{"formula": "chalcopyrite AsGa2Sb", "case": "point defect v_{Ga} (q = 0), Ga-rich limit", "xc": "ML-r2SCAN+rVV10", "formation energy [eV]": 2.68}
{"formula": "amorphous Ge39Sb21Te33Se7", "xc": "ML-HSE06 hybrid DFT", "remark": "a learned potential made the glass", "predicted gap without tail states [eV]": 1.24}
{"formula": "trigonal Bi3CsGe2O24V6", "sg": "P-3, no. 147", "xc": "ML-r2SCAN meta-GGA", "shear modulus [GPa]": 29.2}
{"formula": "amorphous Se50Al30Mg20 oxide", "xc": "an ML model of a learned potential", "density [g/cm³]": 3.32}